These calculated values have been blurred a little, so none is exact

Q: What does approximate HSE06 give for C occupying one Al site directly beside substitutional F on the O site in alpha-Al2O3 (space group R-3c) (remark: C_Al–F_O(-4) can rearrange into a lower defect; C_Al–F_O(-4) has rearranged away from the named sites; C_Al–F_O(-4) may not be converged; C_Al–F_O can rearrange into a lower defect; the host may rearrange around C_Al(-3))?
A: The binding energy (positive if they attract) (C_Al(-3) + F_O(-1) → C_Al–F_O(-4)) is 5.72 eV.

Task: estimate the approximate HSE06 result for Hf substituting for Zr paired with a single Cl atom replacing O at nearest-neighbour distance in monoclinic ZrO2 (space group P21/c).
Answer: binding energy (positive if they attract) (Cl_O(-1) + Hf_Zr(0) → Cl_O–Hf_Zr(-1)) 0.31 eV

Q: What does approximate HSE06 give for Lu on Hf's site next to interstitial F in monoclinic HfO2 (space group P21/c) (remark: Lu_Hf–F_i(0) can rearrange into a lower defect; the host may rearrange around Lu_Hf–F_i(0); Lu_Hf–F_i can rearrange into a lower defect; the host may rearrange around F_i(0); F_i can rearrange into a lower defect)?
A: The binding energy, neutral complex from neutral partners is 0.4 eV.

Task: estimate the approximate HSE06 result for the 1NN complex of B occupying one C site with one Sc atom in place of a host Si atom in 4H-SiC (remark: B_C–Sc_Si can rearrange into a lower defect).
Answer: binding energy (positive if they attract) (B_C(0) + Sc_Si(0) → B_C–Sc_Si(0)) 1.42 eV

Q: What does approximate HSE06 give for diffusing Ag interstitials, q = +2 in HfZrO4 (ordered ferroelectric, unpaired electrons: 1)?
A: The migration barrier (along [1 0 0]) is 1.33 eV.

Task: estimate the approximate HSE06 result for manganese substituting for gallium paired with an oxygen atom occupying a nitrogen site in wurtzite GaN.
Answer: binding energy of the pair in charge state +2 -0.21 eV